Surrogate-model predictions

## monoclinic HfO2 (P21/c), Ba on Hf's site next to Br on O's site
ML-estimated HSE06 results
association energy for (Ba<sub>Hf</sub>–Br<sub>O</sub>)<sup>•••</sup> from Ba<sub>Hf</sub><sup>×</sup> + Br<sub>O</sub><sup>•••</sup> (positive if bound): 1.49 eV

## InGaZnO<sub>4</sub> (P2/m), Be<sub>Ga</sub>–Sr<sub>In</sub> center, modeled as an ordered alloy
ML-estimated HSE06 results
remark: shallow levels aren't counted
(-/0) CTL above the VBM: 0.84 eV